barium nickel oxide (BaNi3O4) in Ama2, #40 | ML-PBEsol+U | static k value 14.2
magnesium palladium tungsten oxide (MgPdWO6) in P312, #149 | ML-r²SCAN | static k value 18.7